Output of a DFT surrogate for possibly hypothetical materials (not first-principles results).

When InCa3(031) surface [Pnma, #62] is calculated with ML-r2SCAN, the work function is 3.01 eV.

We ran ML-r2SCAN on NbMn7Ti6Ta6 [I4/mmm, #139] and found that its plasma frequency is 3.85 eV.

We ran ML-r2SCAN on LaSnF7 [P21/c] and found that its hole mass is 24.1 m_e.

We ran ML-r2SCAN+rVV10 on amorphous 87HfO2-13Sc2O3 (mol%) (remark: a learned potential made the glass) and found that its formation energy is -3.76 eV/atom.

When Sn3MgGe4Te8 [R3m, #160] is calculated with ML-r2SCAN+rVV10, the mean electron mass is 0.238 electron masses.

We ran ML-r2SCAN on NiCo6Fe [I4/mmm, #139] and found that its plasma frequency is 6.77 eV.

We ran ML-r2SCAN on W2InAgO8(001) surface [C2/c, #15] and found that its ionization potential is 6.57 eV.

When Ca3Dy2Pa2ZnO12 [R-3] is calculated with ML-r2SCAN, the mean electron mass is 20.4 electron masses.

When a Mg3Al gate on a-ZrO2 is calculated with ML-r2SCAN (remark: a learned potential made the glass; this method failed a lab check), the effective work function is 3.51 eV.

We ran ML-HSE06 + SOC on GaAs0.875P0.125/CdS on Zn0.1875Mg0.8125S(110) (remark: this method failed a lab check) and found that its electron barrier from the first layer into the second is -0.63 eV.

When a bismuth(0001)/yttrium orthoaluminate (100) stack is calculated with ML-r2SCAN+rVV10 with HSE06 band edges, the electron barrier is 3.62 eV.

We ran ML-r2SCAN+rVV10 on amorphous 29Nb2O5-47.7TiO2-15.5WO3-7.7SiO2 (mol%) (remark: a learned potential made the glass) and found that its Young's modulus is 72 GPa.

When Zn2Si2SbP3(100) surface [C2, #5] (from the bulk band edges) is calculated with ML-HSE06, the ionization potential is 5.59 eV.

When a dilute Si solute in fcc Au is calculated with ML-r2SCAN, the heat of solution from its element is 0.98 eV.

When Ga9Pt2Mn [P3m1, #156] is calculated with ML-r2SCAN (remark: without LO-TO splitting), the top optical phonon is 262 cm⁻¹.

When Cd0.375Mg0.625S0.125Te0.875/MgTe on Cd0.5625Mg0.4375Te(001) is calculated with ML-HSE06 + SOC (remark: this method failed a lab check), the electron barrier from the first layer into the second is 0.63 eV.

We ran ML-r2SCAN+U on Ti3Zn2O8(10-10) surface [P6_3mc, #186] and found that its surface energy is 1.18 J/m².

When interstitial H in Ba2TiOF6 [Cc] is calculated with ML-r2SCAN with HSE06 band edges (remark: further charges may be stable), the transition level above valence band (+1/0) is 4.29 eV.

When AgF5 [P21] is calculated with ML-r2SCAN+U+rVV10, the shear modulus is 11.3 GPa.

When Cu2TlHf(102) surface [I2_12_12_1, #24] is calculated with ML-r2SCAN, the surface energy is 1.29 J/m².

We ran ML-RPBE on Mg2Te2Al3(0001) surface [P6/mmm, #191] and found that its adsorption energy of CO by RPBE is -0.38 eV.

We ran an ML model of the study of adsorption in HSE06 (starting from r2SCAN's structures) on CrCa2O4(101) surface [Pbca, #61] and found that its adsorption energy of OH by HSE06 is 0.06 eV.

We ran ML-r2SCAN with hybrid band edges on gallium nitride with an a-Be0.9Ti0.1O1.1 overlayer (remark: a learned potential made the glass; this method failed a lab check) and found that its electron barrier is 2.03 eV.

We ran ML-r2SCAN on ZnBa2B6O12 [P-1, #2] and found that its energy of formation is -2.72 eV per atom.